Estimated by a model fitted to DFT

At the estimated HSE06 level, a complex of the Fe-on-Ga substitution and Mo occupying one Ga site at nearest-neighbour separation in beta-Ga2O3 shows a binding energy with the Fermi level at the host's own trapped hole's level of -0.44 eV.

According to ML-HSE06, B replacing a Si atom next to Sc in place of one C atom in 4H-SiC (P63mc) has an energy released by the reaction B_Si(-1) + Sc_C(0) → B_Si–Sc_C(-1) of 1.64 eV.

According to ML-estimated HSE06, an extra, interstitial K atom beside a F_i interstitial in monoclinic ZrO2 (P21/c) has a binding energy with pair and constituents neutral of 4.5 eV.

At the ML-predicted HSE06 level, the Na interstitial next to substitutional S on the Si site in diamond cubic Si shows a charge-neutral pair binding energy of 0.78 eV.